Surrogate-model predictions

compound  symmetry  system  functional  result
cubic In2O3  -  Be occupying one In site paired with Ti on the In sublattice at nearest-neighbour distance  ML-predicted HSE06  defect-pair binding energy for Be_In(+1) + Ti_In(+1) → Be_In–Ti_In(+2) -0.02 eV
In0.5Ga0.5As, with In and Ga in alternate (001) planes (the real alloy is mostly random)  -  Sc_In-Si_Ga complex  estimated HSE06  pair binding energy (Sc_In(0) + Si_Ga(+1) → Sc_In–Si_Ga(+1)) -0.02 eV
θ-Al2O3  -  nearest-neighbor pair of Li in place of one Al atom and F replacing an O atom  surrogate HSE06  pair binding energy for a Fermi level at the valence band's top 0.3 eV
ceria (CeO2)  Fm-3m  nearest-neighbour pair of a single Hf atom replacing Ce and one Ce atom in place of a host O atom  surrogate HSE06  charge-conserving binding energy for Ce_O(+1) + Hf_Ce(0) → Ce_O–Hf_Ce(+1) 1.2 eV